Estimates from a network trained on simulations (not simulated directly).

Compound	Space group	Case	Theory	Remark	Result
4H-SiC covered by a-Y$_{0.8}$Zr$_{0.2}$O$_{1.16}$N$_{0.29}$	-	-	ML-r²SCAN with hybrid band edges	a learned potential made the glass; this method failed a lab check	conduction band offset (Y$_{0.8}$Zr$_{0.2}$O$_{1.16}$N$_{0.29}$ relative to 4H-SiC) -0.1 eV
P63/mmc MoS2(0001) on Fm-3m K2PdCl6(111)	-	-	ML-r²SCAN+rVV10	this method failed a lab check	interfacial work of separation 0.3 J m-2
orthorhombic perovskite-structured NaTaO$_3$ (001)/Al (111) interface	-	-	ML-r²SCAN+rVV10 with HSE06 band edges	-	n-type Schottky barrier 0.0 eV
potassium platinum carbide (K$_2$PtC$_2$)	P$\bar{3}$m1	-	ML-HSE06	-	ε$_∞$ 5.8
ordered ZnSe$_{0.5}$Te$_{0.5}$	I4$_1$/amd	-	ML-HSE06	-	estimated E$_g$ 0.4 eV
non-crystalline AsTe$_9$	-	-	an ML model of a learned potential	-	specific mass 5.8 g/cc
Er$_5$Si$_3$/Si (001) interface, with Li segregation	-	-	ML-r2SCAN	-	γ$_{int}$ 0.5 J m-2
zirconium antimonide (ZrSb)	Cmcm	-	ML-r2SCAN	-	compression modulus 100 GPa
MgCuPd6Au2O14	R3m	-	ML-HSE06	-	estimated E$_g$ 0.0 eV
barium lead aluminum oxide (BaPbAl$_4$O$_8$)	Pmn2$_1$	native O interstitial	ML-r²SCAN with HSE06 band edges	further charges may be stable	(0/+) CTL above the VBM 0.9 eV
copper magnesium sulfide (Cu$_2$Mg$_9$S$_{10}$)	P$\bar{3}$m1	(10$\bar{1}$4) surface, from the bulk band edges	ML-r2SCAN	-	ionisation energy 4.4 eV
CdTe/Zn$_{0.125}$Cd$_{0.875}$Se$_{0.25}$Te$_{0.75}$ on a (001) CdTe substrate	-	-	ML-HSE06 with spin–orbit coupling	this method failed a lab check	conduction band offset (Zn$_{0.125}$Cd$_{0.875}$Se$_{0.25}$Te$_{0.75}$ relative to CdTe) -0.2 eV